# Approximate values from a learned model for materials that may not exist (not simulated directly)

[ML-r2SCAN] Ti5Sn3/ZnSe(001): γ_int = 0.01 J m-2
[ML-r2SCAN] VRh3/CdS(10-10): γ_int = 0.91 J m-2
[ML-r2SCAN] Mg2Y/Si(111): γ_int = -0.18 J m-2
[ML-r2SCAN] TiNi2Ga/6H-SiC(000-1): γ_int = 1.66 J m-2
[ML-r2SCAN] YSb on CdSe(10-10): γ_int = -0.81 J m-2
[ML-r2SCAN] LaOs2/CdS(0001): γ_int = -2.05 J m-2
[ML-r2SCAN] ScNiGa2/SiGe(100): γ_int = 0.67 J m-2
[ML-r2SCAN] ReSi/3C-SiC(110): γ_int = 2.40 J m-2
[ML-r2SCAN] MgGa2 on AlN(10-10): γ_int = 1.67 J m-2
[ML-r2SCAN] ScIr2/Ga2AsP(001): γ_int = 0.30 J m-2
[ML-r2SCAN] ScIn3 on Ga2AsSb(001): γ_int = 0.27 J m-2
[ML-r2SCAN] PtGa2/SiGe(100): γ_int = 0.77 J m-2
[ML-r2SCAN] Ni3Sn4 on O-terminated diamond(111): γ_int = -2.26 J m-2
[ML-r2SCAN] Er5Ga3 on InP(110): γ_int = -1.74 J m-2
[ML-r2SCAN] HfNi2Si2/InAlP2(001): γ_int = 0.74 J m-2
[ML-r2SCAN] CrSi/Si(111), with interfacial Cl: γ_int = 1.12 J m-2